ML estimates for materials that may not exist (not first-principles results):

compound & symmetry & functional & shear modulus [GPa] \\
\hline
Y3Sc3Ta2Pt2N12 & P1 & ML-r²SCAN & 106 \\
Ga$_7$Fe$_3$O$_{15}$ & Pmn2$_1$, orthorhombic & ML-r2SCAN+U & 72 \\